Properties predicted by machine learning for possibly hypothetical materials.

Q: What does ML-r2SCAN+U give for a neutral oxygen vacancy defect (Vac_{O}) in barium manganese tungsten oxide (Ba2MnWO6) [Fm-3m, cubic] (O-rich conditions)?
A: The E<sub>f</sub> is 5.9 eV.

Q: What does ML-r2SCAN meta-GGA give for a neutral Re vacancy (V<sub>Re</sub>) in Re<sub>8</sub>SiGe<sub>18</sub> [Imm2, no. 44] (Re-rich growth conditions)?
A: The E<sub>f</sub> is 1.6 eV.

Q: What does ML-r2SCAN meta-GGA give for a neutral O vacancy (V<sub>O</sub>) in Nb<sub>2</sub>O<sub>5</sub> [I4/mmm, no. 139] (O-rich growth conditions)?
A: The E<sub>f</sub> is 3.4 eV.

Q: What does ML-r2SCAN+rVV10 give for a neutral Te vacancy (V<sub>Te</sub>) in KBa<sub>7</sub>Bi<sub>2</sub>PTe<sub>3</sub> [P1, no. 1] (Te-rich growth conditions)?
A: The E<sub>f</sub> is 4.5 eV.

Task: estimate the ML-r2SCAN+U result for a neutral O vacancy (V<sub>O</sub>) in Li<sub>4</sub>Mo<sub>3</sub>O<sub>8</sub> [C2, no. 5] (O-rich growth conditions).
Answer: E<sub>f</sub> 4.5 eV

Task: estimate the ML-r2SCAN meta-GGA result for a neutral Ti vacancy (V<sub>Ti</sub>) in TiMn<sub>3</sub>RuP<sub>4</sub> [Pmc2<sub>1</sub>, no. 26] (Ti-rich growth conditions).
Answer: E<sub>f</sub> 3.1 eV

Task: estimate the ML-r2SCAN+rVV10 result for a neutral Ag vacancy (V<sub>Ag</sub>) in AgIn<sub>3</sub>As<sub>2</sub>Te<sub>2</sub> [P-4m2, no. 115] (Ag-rich growth conditions).
Answer: E<sub>f</sub> 0.3 eV

Q: What does ML-r2SCAN meta-GGA give for a neutral Mg vacancy in Ba2Mg2CuP3 [P63/mmc] (Mg-rich)?
A: The E<sub>f</sub> is 2.7 eV.